Surrogate-model predictions

Compound	Space group	System	Functional	Remark	Result
4H-carborundum	-	F interstitial paired with vanadium incorporated on the C sublattice	ML-estimated HSE06	shallow levels aren't counted	transition level ε(+1/0) measured down from the CBM 2.32 eV
alpha-quartz silicon(IV) oxide	P3_221	vanadium interstitial paired with a Cu interstitial	ML-HSE06	-	complex binding energy (positive = bound) for Cu_i^+2 + vanadium_i^+2 → (Cu_i-vanadium_i)^+4 -2.08 eV
m-hafnium(IV) oxide	-	W incorporated on the Hf sublattice paired with an O antisite on the Hf site	surrogate HSE06	-	complex binding energy (positive = bound) for O_Hf^-3 + W_Hf^0 → (O_Hf-W_Hf)^-3 1.06 eV
h-BN	P63/mmc	Mn on B's site next to N on B's site	ML-HSE06	-	complex binding energy (positive = bound) for Fermi energy at mid-gap 1.67 eV
hafnium(IV) silicate	I4_1/amd	Cl interstitial paired with Zn incorporated on the Si sublattice	estimated HSE06	-	complex binding energy (positive = bound) for Fermi energy at mid-gap 1.44 eV
monoclinic zirconium(IV) oxide	-	Ti incorporated on the Zr sublattice paired with S incorporated on the O sublattice	ML-HSE06	-	complex binding energy (positive = bound) for S_O^0 + Ti_Zr^-2 → (S_O-Ti_Zr)^-2 0.62 eV
monoclinic gallium sesquioxide	-	Na interstitial paired with a H interstitial	ML-estimated HSE06	-	complex binding energy (positive = bound) for neutral defects 0.01 eV
ordered Hf0.5Zr0.5O2	Pc	Te incorporated on the O sublattice paired with Lu incorporated on the Hf sublattice, alloy with ordered site occupancy	ML-predicted HSE06	-	complex binding energy (positive = bound) for Lu_Hf^-1 + Te_O^-2 → (Lu_Hf-Te_O)^-3 0.11 eV
2H-tungsten(IV) sulfide	-	O interstitial paired with Se incorporated on the S sublattice	estimated HSE06	-	complex binding energy (positive = bound) for Se_S^0 + O_i^-2 → (Se_S-O_i)^-2 -0.04 eV
romarchite (tin(II) oxide)	-	W incorporated on the Sn sublattice paired with I incorporated on the O sublattice	surrogate HSE06	-	complex binding energy (positive = bound) for I_O^+1 + W_Sn^+2 → (I_O-W_Sn)^+3 -0.47 eV
bixbyite In2O3	Ia-3	Mg on In's site next to interstitial O	ML-estimated HSE06	-	complex binding energy (positive = bound) for Mg_In^0 + O_i^+2 → (Mg_In-O_i)^+2 1.16 eV
elemental silicon	-	vanadium interstitial paired with substitutional P	ML-predicted HSE06	-	complex binding energy (positive = bound) for P_Si^+1 + vanadium_i^0 + e⁻ → (P_Si-vanadium_i)^0 0.51 eV